Estimates, from a fitted model

Columns: ML-estimated coefficient of thermal conductivity [W/(cm K)]; ML-estimated enthalpy of formation from the elements [eV/atom]; ML-estimated modulus of compression [GPa]
SnAs₂O₇ 0.083 -1.6 66
P4₂/mnm Ba₃Hf₂S₇ 0.0096 -2.1 68
BaAl₂S₄ 0.0195 -1.8 37.6
Sr₂NbRuO₆ 0.0306 -2.7 175
Na₂TiO₃ 0.0285 -2.7 65
NdNi₄Rh 0.307 -0.33 151
ZnAl₁.₉₇₇S₀.₀₂₃O₄ 0.101 -3.1 206
BiPdSCl2 0.0093 -0.69 40.7
HfCoGe 0.054 -0.71 168
CsHCdO₂ 0.0189 -1.3 35.3
SeS3 0.0202 0.00 10.5
Im-3 SrIn12Fe4 0.078 -0.10 72
Sr2FeBiO6 0.0288 -2.2 141
Sr(HS)₂ 0.0391 -1.1 20.8
Ga₀.₃Fe₀.₇ 0.206 -0.13 139
Cu₀.₆₈Au₀.₁₈Ag₀.₁₂InTe₂ 0.0147 -0.31 42.3
Bi3Ir 0.0233 -0.13 80
YbNdO₃ 0.0322 -3.7 150
AlBrO 0.056 -2.5 36.7
Y₂GeAs 0.082 -1.3 80
Ho3Ga0.92In0.08S6 0.0158 -2.0 78
HfGeS₄ 0.0211 -1.1 43.8
Zn₂Cd₆GeTeSe₁₂ 0.0105 -0.57 39.3
LiY₀.₆₉Lu₀.₃₁F₄ 0.0432 -4.1 84
Gd3FeO6 0.0356 -3.3 148
K₉PrO₆ 0.0138 -1.7 35.9
Ga₃Ag₃GeS₇ 0.0067 -0.60 58
P4₂/mnm PbO₁.₉₃₈S₀.₀₃ 0.091 -1.0 143
KLa₀.₀₆Nd₀.₉₄S₂ 0.0257 -2.1 43.0
P4/nmm BaFPbAsS3 0.0064 -1.4 29.2
Sr₃InTa₃O₁₂ 0.0129 -3.1 134
MgBaSn 0.0157 -0.61 31.5